Rough figures, taken from calculations and perturbed at random

SiGe in F-43m, K migration by the interstitial mechanism, ordered zinc-blende, charge +1 by approximate r2SCAN → migration barrier (in all three dimensions) 1 eV